Estimates from a network trained on simulations for real and hypothetical materials (not simulated directly):

When WFe2Be3 (P6/mmm) is calculated with ML-r2SCAN, the solar absorptance at zero transmittance is 37 %.

When UPN2 (Pnma) is calculated with ML-r2SCAN, the elastic modulus (E) is 244 GPa.

We ran ML-r²SCAN shifted to the HSE06 gap on BiInPd2Hf2 (I-42d) and found that its refractive index at 589 nm for light polarized along c is 5.1.

We ran ML-r2SCAN on Hf3Li2N6 (Pm) and found that its widest phononic band gap is 327 1/cm.